Estimates, from a fitted model

For each compound: ML-estimated Debye temperature [K]; ML-estimated shear modulus [GPa]
Ti2SnNiSb2 | 314 52
Co$_{0.15}$Fe$_{0.85}$P | 623 129
Cs$_{4}$Zr$_{5}$O$_{12}$ | 359 43.5
Mg$_{2}$PrPt$_{2}$Si | 271 44.5
Li3Cu2 | 290 14.0
Al$_{3}$ZnAs$_{3}$ | 353 39.7
Au$_{0.92}$Nb$_{0.08}$ | 153 29.3
Ca0.9Sr0.1Cu1.86P2 | 344 50.1
NiSbTe | 256 45.4
In$_{10}$H$_{11}$C$_{2}$ | 208 14.2
NbCo$_{2}$B$_{2}$ | 611 164
RbAl(SeO$_{4}$)$_{2}$ | 331 24.2
V$_{5}$AgPb$_{3}$ | 247 46.0
MgAg$_{0.893}$Pd$_{0.057}$Sb | 223 23.5
LaFePO$_{0.99}$F$_{0.01}$ | 362 52
In$_{3}$AgAs$_{3}$Ru$_{3}$O$_{4}$ | 281 50